Rough figures, taken from calculations and perturbed at random

formula, space group, system, theory, remark, result
wurtzite GaN, P63mc, missing Ga atom beside substitutional B on the Ga sublattice, approximate HSE06, B_Ga–v_Ga can rearrange into a lower defect, ε(+1/0) − E_V 0.87 eV
4H-SiC, P63mc, O on C's site next to a vacancy of C, approximate HSE06, -, ε(0/-1) − E_V 3.02 eV
wurtzite ZnO, P63mc, Cu substituting for Zn next to a H atom at an interstitial site, approximate HSE06, -, binding energy (positive if they attract) (Cu_Zn(0) + H_i(+1) → Cu_Zn–H_i(+1)) 0.71 eV
monoclinic HfO2, P21/c, Ca on Hf's site next to interstitial Li, approximate HSE06, -, binding energy evaluated at mid-gap 0.75 eV
β-Ga2O3, C2/m, Al on Ga's site next to Ca on Ga's site, approximate HSE06, -, binding energy when E_F lies at the conduction band's bottom 0.24 eV
"In0.5Ga0.5As, with In and Ga in alternate (001) planes (the real alloy is mostly random)", -, silicon atom occupying an indium site next to silicon substituting for indium, approximate HSE06, -, binding energy at E_F = the valence band's top 0.13 eV
wurtzite AlN, P63mc, Mg on the Al site beside a Li_Al substitution, approximate HSE06, -, thermodynamic +1/0 level above the valence band 0.12 eV
CdTe, -, "Al in interstitial configuration in the +1 charge state, zinc-blende", approximate r2SCAN, -, migration barrier (in all three dimensions) 0.9 eV
silicon, -, 1NN complex of the Te-on-Si substitution with B on the Si sublattice, approximate HSE06, -, complex binding energy for total charge +1 0.76 eV
germanium, -, Si substituting for Ge as a nearest neighbour of B occupying one Ge site, approximate HSE06, -, binding energy for B_Ge(-1) + Si_Ge(0) → B_Ge–Si_Ge(-1) -0.26 eV
bixbyite In2O3, Ia-3, nearest-neighbor pair of a Si_In substitution and a Mo_In substitution, approximate HSE06, -, ε(+3/+2) referenced to the valence band edge 2.14 eV
"zircon, ZrSiO4", -, complex of the V_O defect and H at an interstitial site at nearest-neighbour separation, approximate HSE06, -, -2/-3 charge-state transition energy above the VBM 5.63 eV